Machine-learning estimates, not calculations

A Nb atom occupying a Hf site paired with Ti at a Hf site in HfO2 [Pca21] was studied in estimated HSE06, where its complex binding energy, Nb_Hf(0) + Ti_Hf(-1) → Nb_Hf–Ti_Hf(-1) equals 0.14 eV. Within ML-predicted HSE06, Al on Si's site next to N on C's site in 4H-SiC is found to have an equilibrium binding energy at the conduction band's bottom of 0.96 eV.